Compound & Space group & System & Theory & Remark & Result \\
\hline
Ru$_7$Co$_7$Zn$_6$Ta$_7$Ca$_5$Sr & P$\bar{6}$m2 & (10$\bar{1}$1) face & ML-r2SCAN & - & ΔE_S* (r2SCAN) -3.08 eV \\
InPtZn & P$\bar{6}$2m & (11$\bar{2}$2) face & ML-r2SCAN & - & γ$_{surf}$ 0.96 J/m^2 \\
RaNiO$_3$ & Pm$\bar{3}$m & - & ML-r²SCAN, quasi-harmonic to first order & - & r²SCAN orientation-averaged coefficient of linear thermal expansion at room temperature 18.0 ppm/°C \\
Pt$_2$B(0001) [P6$_3$/mmc]/Ag$_2$SO$_4$(111) [Fddd] interface & - & - & ML-r²SCAN+rVV10 & this method failed a lab check & work of separation 1.44 J/m^2 \\
amorphous silicon lanthanum aluminum oxynitride (La/(Si+La+Al) = 0.41, Al/(Si+La+Al) = 0.12, N/(N+O) = 0.2) & - & - & ML-r2SCAN & a learned potential made the glass & predicted band gap (tail states included) 3.44 eV \\
YCsTe$_2$ & R$\bar{3}$m & - & ML-r²SCAN, without spin-orbit coupling, averaged at 300 K & - & mean hole effective mass m$_h$* 0.53 mₑ \\
Cr(110)/single-layer BiOI & - & - & ML-r²SCAN+rVV10 & - & W$_{ad}$ (unrelaxed) 0.99 J/m^2 \\
Ibam V6Si5(010) on Fd-3m C(111), fit 3 & - & - & ML-r²SCAN+rVV10 with HSE06 band edges & this method failed a lab check & barrier height Φ$_{Bn}$ 4.25 eV \\
Zr$_{0.67}$Si$_{0.26}$Ba$_{0.07}$O$_x$ glass & - & - & ML-r²SCAN+rVV10 & a learned potential made the glass & Young's modulus 105 GPa \\
In0.375Al0.5625Ga0.0625P/In0.0625Ga0.9375As0.8125P0.1875 on GaAs(001) & - & - & ML-HSE06 + spin-orbit coupling & this method failed a lab check & ΔE$_v$ (In$_{0.375}$Al$_{0.5625}$Ga$_{0.0625}$P relative to In$_{0.0625}$Ga$_{0.9375}$As$_{0.8125}$P$_{0.1875}$) -0.71 eV \\
Mg12Sb3As4N & P-3m1 & - & ML-r²SCAN and r²SCAN+rVV10 & - & optical permittivity ε$_{opt}$ 10.9 \\
C$_8$H$_{20}$ClMgNO$_3$ & C2 & - & ML-r²SCAN+rVV10 & - & E$_f$ -0.46 eV per atom \\
NaI(100) [Fm$\bar{3}$m]/Nb$_5$Te$_4$(110) [I4/m] interface & - & - & ML-r²SCAN+rVV10 & this method failed a lab check & work of separation 0.38 J/m^2 \\
Sn$_4$AgSc$_2$ & R3m & (11$\bar{2}$0) face & ML-r2SCAN & - & ΔE_C* (r2SCAN) 2.67 eV \\
Y$_2$RbFrSi$_2$S$_8$ & P$\bar{1}$ & (010) face, from the bulk band edges & ML-HSE06 & - & ionization energy 5.57 eV \\
Pd$_2$PbO$_4$ & P1 & - & ML-HSE06 & - & E$_f$ -0.63 eV per atom \\
AmDy$_6$S$_8$ & Fm$\bar{3}$m & - & ML-r2SCAN & - & E$_f$ -2.37 eV per atom \\
Mn6Ga2C & P3m1 & - & ML-r2SCAN & - & E$_f$ -0.13 eV per atom \\
Y$_2$C(0001) [R$\bar{3}$m]/Ge$_2$ON$_2$(110) [Cmc2$_1$] stack & - & - & ML-r²SCAN+rVV10 with HSE06 band edges & this method failed a lab check & barrier height Φ$_{Bn}$ 0.67 eV \\
lanthanum aluminum oxide glass (Al/(La+Al) = 0.09) & - & - & ML-r²SCAN with HSE06's shift & a learned potential made the glass; this method failed a lab check & predicted band gap energy by the Tauc method 4.98 eV \\
MoSn$_2$O$_5$ & P2$_1$/c & - & ML-HSE06 & - & optical permittivity ε$_{opt}$ 4.77 \\
ScYSr$_2$S$_5$ & Cmc2$_1$ & - & ML-r²SCAN+rVV10 & without LO-TO splitting & highest optical phonon frequency at Γ 379 cm-1 \\
C7H14N2O4 & P-1 & Cl on O's site & ML-r²SCAN+rVV10 with HSE06 band edges & further charges may be stable & (+/0) donor level above the valence band 3.31 eV \\
Cu$_2$Fe$_3$Mo & P$\bar{3}$m1 & (10$\bar{1}$2) face & an ML model of the study of adsorption in HSE06+D4 (starting from r²SCAN's structures) & - & HSE06+D4 adsorption energy of hydrogen -0.92 eV \\